Machine-learning estimates, not calculations

trigonal BaZnO2 (01-12) on cubic TiCoSb (110) / ML-predicted r2SCAN+rVV10 / work of separation W_sep 1.99 J/m²
tetragonal Zr3Ge (100) on tetragonal AgLaOS (001) / ML-predicted r2SCAN+rVV10 (remark: this method failed a lab check: work of separation) / work of separation W_sep 3.1 J/m²
orthorhombic NiSi (111) on hexagonal Zr (10-10) / ML-predicted r2SCAN+rVV10 / work of separation W_sep 4.23 J/m²
trigonal V6C5 (0001) on monoclinic TiS3 (001) / ML-predicted r2SCAN+rVV10 (remark: this method failed a lab check: work of separation) / work of separation W_sep 2.14 J/m²
layered LiNbO2 (0001) on tetragonal BaCu2O2 (100) / ML-predicted r2SCAN+rVV10 / work of separation W_sep 1.36 J/m²
hexagonal Zr5Al3C (0001) on hexagonal WB2 (0001) / ML-predicted r2SCAN+rVV10 / work of separation W_sep 4.8 J/m²
hexagonal NiSb (10-11) on tetragonal CoPt (100) / ML-predicted r2SCAN+rVV10 / work of separation W_sep 3.67 J/m²
Pm-3m CsPbBr3(100) on F-43m ZnTe(110) / ML-predicted r2SCAN+rVV10 / work of separation W_sep 0.37 J/m²
hexagonal Ti (0001) on orthorhombic SrSn (010) / ML-predicted r2SCAN+rVV10 / work of separation W_sep 1.58 J/m²
orthorhombic Sr2Sn (100) on hexagonal ZnO (11-20) / ML-predicted r2SCAN+rVV10 / work of separation W_sep 1.51 J/m²
antiperovskite Ti3InN (100) on cubic CoCr2O4 (100) / ML-predicted r2SCAN+rVV10 (remark: this method failed a lab check: work of separation) / work of separation W_sep 4.43 J/m²
orthorhombic Fe3Al2Si4 (001) on tetragonal YSi2 (103) / ML-predicted r2SCAN+rVV10 / work of separation W_sep 2.76 J/m²
β-Ta2N (0001) on body-centered tetragonal In (101) / ML-predicted r2SCAN+rVV10 / work of separation W_sep 3.08 J/m²
bcc Na (110) on hexagonal Ti5Si3 (10-11) / ML-predicted r2SCAN+rVV10 / work of separation W_sep 1.15 J/m²
orthorhombic SrSn (010) on orthorhombic perovskite NaMgF3 (010) / ML-predicted r2SCAN+rVV10 (remark: this method failed a lab check: work of separation) / work of separation W_sep 0.67 J/m²
α-MoGe2 (100) on rhombohedral KPrS2 (10-14) / ML-predicted r2SCAN+rVV10 (remark: this method failed a lab check: work of separation) / work of separation W_sep 0.78 J/m²
4H SiC (0001)A on rock-salt NaI (100) / ML-predicted r2SCAN+rVV10 / work of separation W_sep 0.44 J/m²
rhombohedral RbLaSe2 (10-14) on cubic KHgF3 (110) / ML-predicted r2SCAN+rVV10 / work of separation W_sep 1.07 J/m²
B2 TiTc (111) on tetragonal CuAl2 (110) / ML-predicted r2SCAN+rVV10 / work of separation W_sep 4.3 J/m²
bcc V (100) on orthorhombic Rh2O3 (100) / ML-predicted r2SCAN+rVV10 (remark: this method failed a lab check: work of separation) / work of separation W_sep 4.58 J/m²
Fm-3m Al(100) on I4/mmm MoSi2(001) / ML-predicted r2SCAN+rVV10 / work of separation W_sep 2.38 J/m²
Nb (110)/B-terminated aluminium diboride-structured NbB2 (0001) interface / ML-predicted r2SCAN+rVV10 (remark: this method has passed no lab check, and failed one on pairs that react) / work of separation W_sep 6.19 J/m²
B2 VTc (100) on orthorhombic SrHfO3 (010) / ML-predicted r2SCAN+rVV10 (remark: this method failed a lab check: work of separation) / work of separation W_sep 3.19 J/m²
Pd(111) on MgGa2O4(001) (spinel structure) / ML-predicted r2SCAN+rVV10 (remark: this method failed a lab check: a work of adhesion's change between two substrates) / work of separation W_sep 1.15 J/m²
hexagonal LaZn5 (0001) on rhombohedral Ba3Nb2O8 (0001) / ML-predicted r2SCAN+rVV10 (remark: this method failed a lab check: work of separation) / work of separation W_sep 0.38 J/m²
cubic MgAu (110) on hexagonal GaN (10-10) / ML-predicted r2SCAN+rVV10 (remark: this method failed a lab check: work of separation) / work of separation W_sep 1.54 J/m²
I4/mmm In(001) on Pnma Pd3B(110) / ML-predicted r2SCAN+rVV10 / work of separation W_sep 2.81 J/m²
hexagonal Ta5N6 (10-10) on cubic CsPbF3 (110) / ML-predicted r2SCAN+rVV10 (remark: this method failed a lab check: work of separation) / work of separation W_sep 1.52 J/m²
ZrSi2-type HfGe2 (001) on trigonal Ni2In3 (0001) / ML-predicted r2SCAN+rVV10 / work of separation W_sep 1.67 J/m²
hexagonal SrAg5 (10-10) on trigonal Ni2In3 (0001) / ML-predicted r2SCAN+rVV10 / work of separation W_sep 1.89 J/m²
α-Ga (100) on rhombohedral KErS2 (10-14) / ML-predicted r2SCAN+rVV10 (remark: this method failed a lab check: work of separation) / work of separation W_sep 0.67 J/m²
P6/mmm MgB2(10-11) on I4/mmm In(101) / ML-predicted r2SCAN+rVV10 / work of separation W_sep 1.4 J/m²